Approximate values from a learned model for possibly hypothetical materials:

ML-PBEsol+U run on CaCu2O3 (space group Pmmn, #59) finished: static k value = 12.9
ML-r²SCAN+rVV10 run on CdAl2SnAs4 (space group I-42m, #121) finished: effective mass of holes = 0.43 m_e
ML-r²SCAN with HSE06 band edges run on SrAl2Ge2O8 (space group P21/c, #14), Sm_Sr defect (remark: further charges may be stable; 4f levels left out) finished: (0/-) thermodynamic transition level above the valence band edge = 4.93 eV
ML-DFT-r2SCAN run on Pd3Ti on an a-HfSiO4 substrate, with 7 interfacial O atoms per nm² (remark: a learned potential made the glass; this method failed a lab check) finished: eWF = 5.65 eV
ML-PBE0 run on HfO2 (hafnium oxide) (space group P21/c, #14), S_O defect (remark: further charges may be stable) finished: (+/0) thermodynamic transition level above the valence band edge = 1.76 eV
ML-DFT-r2SCAN run on Ca2Ge (space group Fm-3m), at 300 K finished: lattice contribution to thermal conductivity in the isotopically pure limit = 6.6 W/m·K
ML-DFT-r2SCAN run on DyCdGa (space group P-62m) finished: ΔH_f = -0.60 eV per atom
ML-DFT-r2SCAN run on CaTaAl6Mo4Ru5 (space group Cm, #8) finished: G-modulus = 83 GPa
ML-DFT-r2SCAN run on PtCu3 (space group Pm-3m, #221), neutral V_Cu defect, copper-rich environment finished: formation energy E_f = 1.25 eV
ML-r²SCAN+rVV10 run on RuAl (110)–single-layer Bi2Te3 interface finished: unrelaxed work of separation W_sep = 2.33 J/m²
ML-r²SCAN+rVV10 with HSE06 band edges run on K3Ag3P2 (space group R3, #146), Co_P defect, at the allowed chemical potentials that minimize its formation energy (remark: further charges may be stable) finished: ΔH_f (E_F = E_VBM + E_g/2) = 2.25 eV
ML-DFT-r2SCAN run on crystalline Pt3Nb on an a-HfO2 substrate (remark: a learned potential made the glass) finished: unrelaxed work of separation = 3.00 J/m²
ML-r²SCAN+rVV10 run on In16.2Sn11.3Ga10.2O62.3 glass (remark: a learned potential made the glass) finished: density = 6.43 g/cm³
an ML model of a learned potential run on Y–Al–Si–O–N glass (23.6 at.% Y, 10.2 at.% Al, 6.9 at.% Si, 48.6 at.% O and 10.7 at.% N) finished: density = 4.34 g/cm³
ML-r²SCAN+rVV10 run on Pnma Ca2Ge (001) on top of Fm-3m Al (100) (remark: this method failed a lab check) finished: W_sep = 1.44 J/m²
ML-DFT-HSE06 run on La2S3 (lanthanum sulfide) (space group P-1, #2), La_S defect (remark: further charges may be stable) finished: (0/-) thermodynamic transition level above the valence band edge = 2.70 eV
ML-DFT-r2SCAN run on BaAgGe3 (space group I4mm, #107), (112) facet finished: surface energy = 0.59 J/m²
ML-DD-RSH-CAM run on cubic spinel AgIn5S8 (space group F-43m, #216), Mn_In defect (remark: further charges may be stable) finished: (0/-) thermodynamic transition level above the valence band edge = 0.69 eV
ML-r²SCAN+rVV10 run on Bi (space group R-3m), dilute Nb solute finished: solution enthalpy referenced to the pure solute element = 2.59 eV
ML-r²SCAN with HSE06 band edges run on Sc2Se3 (scandium(III) selenide) (space group P-1, #2), F_Se defect (remark: further charges may be stable) finished: (+/0) thermodynamic transition level above the valence band edge = 1.57 eV
ML-DFT-r2SCAN run on largely disordered TiCr on amorphous Al2O3 with 7 O/nm² between them (remark: a learned potential made the glass) finished: unrelaxed work of separation = 2.71 J/m²
ML-r²SCAN+rVV10 run on LaMgS (space group Pnma, #62) finished: incompressibility = 58 GPa
ML-DFT-r2SCAN run on AuSrPd2 (space group P4/mmm, #123) finished: ΔH_f = -0.53 eV per atom
ML-DFT-PBEsol run on Sc11Ti3In4N15 (space group Cm), (101) surface finished: surface energy = 1.17 J/m²